These calculated values have been blurred a little, so none is exact

| Formula | Symmetry | Case | Functional | Remark | Binding energy in the neutral charge state [eV] |
|---|---|---|---|---|---|
| monoclinic HfO2 | P21/c | tantalum at a hafnium site next to an extra, interstitial nitrogen atom | approximate HSE06 | Ta_Hf–N_i can rearrange into a lower defect; N_i can rearrange into a lower defect | 2.61 |